At the ML-r2SCAN level, Al3Zn9Pd7 (P3m1) shows a plasma frequency of 5.76 eV.